the orthorhombic S3Th(130) surface [Cmcm, No. 63] was studied in ML-r2SCAN+rVV10, where its average surface stress (fxx + fyy)/2 (positive in tension) equals 0.5 N/m. the trigonal BaGa2Ge2La(0001) surface [P-3m1, No. 164] was studied in ML-r²SCAN, where its average surface stress (fxx + fyy)/2 (positive in tension) equals 0.5 N/m. Within ML-r²SCAN, the triclinic BaLaN4TiZr(101) surface [P1, No. 1] is found to have an average surface stress (fxx + fyy)/2 (positive in tension) of 1.1 N/m. Within ML-r²SCAN, the hexagonal LaZn5(10-12) surface [P6/mmm, No. 191] is found to have an average surface stress (fxx + fyy)/2 (positive in tension) of 1.2 N/m. the orthorhombic B4CaFe3Mn2Si2(001) surface [Fmmm, No. 69] was studied in ML-r²SCAN, where its average surface stress (fxx + fyy)/2 (positive in tension) equals 1.0 N/m. Within ML-r2SCAN+U, the rhombohedral CrLaO3(10-14) surface [R-3c, No. 167] is found to have an average surface stress (fxx + fyy)/2 (positive in tension) of 0.9 N/m. the tetragonal CoSb2Se6(100) surface [P42/mnm, No. 136] was studied in ML-r2SCAN+U, where its average surface stress (fxx + fyy)/2 (positive in tension) equals 0.6 N/m. Within ML-r²SCAN, the (010) surface of Pr3Y9Ag3Au [Pnma] is found to have an average surface stress (fxx + fyy)/2 (positive in tension) of 0.6 N/m. the tetragonal Mg2Sn(100) surface [P42/mnm, No. 136] was studied in ML-r²SCAN, where its average surface stress (fxx + fyy)/2 (positive in tension) equals 0.4 N/m. Within ML-r²SCAN, the trigonal BeMn4O10V2(10-13) surface [P-3c1, No. 165] is found to have an average surface stress (fxx + fyy)/2 (positive in tension) of 0.1 N/m. Within ML-r²SCAN, the cubic Bi2Pt2RhSbTi3(100) surface [F-43m, No. 216] is found to have an average surface stress (fxx + fyy)/2 (positive in tension) of 1.7 N/m. Within ML-r2SCAN+U, the monoclinic O4SbSc(100) surface [C2/m, No. 12] is found to have an average surface stress (fxx + fyy)/2 (positive in tension) of 0.4 N/m. The (001) surface of SmZn3 [Pnma] was studied in ML-r²SCAN, where its average surface stress (fxx + fyy)/2 (positive in tension) equals 0.7 N/m. Within ML-r²SCAN, the tetragonal AsBePt5(112) surface [P4/mmm, No. 123] is found to have an average surface stress (fxx + fyy)/2 (positive in tension) of 2.4 N/m. Within ML-r2SCAN+rVV10, the rhombohedral Bi2SrTe4(0001) surface [R-3m, No. 166] is found to have an average surface stress (fxx + fyy)/2 (positive in tension) of 0.1 N/m. Within ML-r2SCAN+rVV10, the (121) surface of K2SiAs2 [Ibam] is found to have an average surface stress (fxx + fyy)/2 (positive in tension) of 0.2 N/m.